Source of all values: a machine-learned model estimating the named method's output, not calculations or measurements. Some random noise has been added.

Estimated relaxed separation work (lower of the values for leaving the impurity on the film or on the substrate) for Ga(010) bonded to molybdenum disilicide-type WSi2(001) with 4.3 atoms of F per square nanometre in between (remark: this method has passed no lab check, and failed one on pairs that react) (surrogate r2SCAN+rVV10): about 1.0 J/m2.
Density functional theory with surrogate r2SCAN+rVV10 puts the relaxed work of separation (cost per unit area of detaching the film, with the impurity on the more favourable face) for the Pd(001)/bixbyite-type Y2O3(110) junction incorporating Mn at a dose of 3.8e14 cm^-2 (remark: this method failed a lab check: a work of adhesion's change between two substrates) at about 1.79 J/m².
For the interface segregation energy (lowest-energy interface site minus semiconductor bulk site) for a single vanadium interstitial placed at the Cr-on-Si(001) interface (remark: an idealized interface), the surrogate r2SCAN value is -2.7 eV.
For W(110) on NaF(001) (rock salt structure) with 7.2 F atoms per square nanometre trapped beneath the film (remark: this method failed a lab check: a work of adhesion's change between two substrates), surrogate r2SCAN+rVV10 gives the work of separation as 0.6 J/m2.
For an extra Ru atom between lattice sites and a single P atom replacing As in adjacent positions in the zinc-blende AlAs lattice, we find the surrogate HSE06 association energy (energy released on pairing, with all species neutral) to be 0.5 eV.
The table lists the surrogate r2SCAN interfacial segregation energy for a single Cr interstitial at the buried interface of IrGa-covered Si(111) (remark: an idealized interface) as -2.2 eV.
